Wherever a method is named below, the value is a machine-learned estimate of what it would give, not a calculation or measurement. Some random noise has been added.

If you need the work of separation (relaxed separated slabs minus the joined interface, per unit area, with the impurity on its preferred side) for Fe(110) on HfC(001) (rock salt structure) with B impurities at 8.0e14 cm⁻² trapped beneath the film (remark: this method has passed no lab check, and failed one on pairs that react), ML-predicted r2SCAN+rVV10 gives about 2.99 J/m².
The short answer is that the ML-predicted r2SCAN relaxed interfacial work of separation for a layer of NiAl(110) on a substrate of VSi-ended V3Si(001) (A15 structure) with O at 12.2 atoms per nm² sandwiched between them (remark: not checked against measurements) is 0.9 J/m2.
For the Cu(111)/VB(101) (CrB structure) junction incorporating Cl at a coverage of 3/4 ML (remark: not checked against measurements), the relaxed work of adhesion expected from ML-predicted r2SCAN is 1.4 J/m2.
Property: relaxed work of separation (impurity left on the energetically preferred surface); system: the Rh(001)/LaAlO3(10-10) (rhombohedral perovskite structure) stack with 11.4 atoms of Si per square nanometre between the layers (remark: not checked against measurements); ML-predicted r2SCAN value: about 1.12 J/m2.
What does ML-predicted r2SCAN+rVV10 give for the relaxed work of separation of rock salt-type NaCl(110) coated with Mo(110), with C at a coverage of 0.63 ML at the boundary (remark: this method failed a lab check: a work of adhesion's change between two substrates)? 0.67 J/m².
ML-predicted r2SCAN+rVV10 puts the impurity-modified work of separation for the Cu(111)-on-corundum-type Al2O3(11-20) interface carrying H at a coverage of 2/3 ML (remark: this method failed a lab check: a work of adhesion's change between two substrates) at 0.7 J/m².
With the ML-predicted r2SCAN functional, the work of adhesion (energy per area to part the interface into relaxed surfaces, leaving the impurity where the energy is lower) for the In(101)/N-ended tungsten carbide-type TaN(0001) boundary decorated with 1/4 ML of C (remark: not checked against measurements) works out to about 1.75 J/m2.
For the relaxed work of adhesion of Pt(111) in contact with Ni2B(101) (CuAl2 structure) across an interface containing 5.2e14 C atoms per square centimetre (remark: this method has passed no lab check, and failed one on pairs that react), ML-predicted r2SCAN+rVV10 yields about 3.33 J/m2.
Evaluating the relaxed separation energy per unit area for the NiAl(110)/fluorite-type CoSi2(111) junction incorporating P impurities at 4.1e14 cm⁻² (remark: not checked against measurements) with ML-predicted r2SCAN gives 1.29 J/m².
For the Al(111)/V-ended aluminium diboride-type VB2(0001) stack with F at 11.4 atoms per nm² between the layers (remark: this method has passed no lab check, and failed one on pairs that react), the relaxed separation work (lower of the values for leaving the impurity on the film or on the substrate) expected from ML-predicted r2SCAN+rVV10 is 0.69 J/m2.
